Output of a DFT surrogate for known or invented materials (not first-principles results):

crystal  symmetry  functional  cohesive energy of the solid [eV atom⁻¹]
ScVPt6  P4/mmm, no. 123  ML-r2SCAN  6.19
SrZn2In16Ga3Sn7  Pm, no. 6  ML-r2SCAN  2.57
ScPS  Pnma  ML-r2SCAN  5.00
SrZnB2O5  P-1, no. 2  ML-r2SCAN  5.94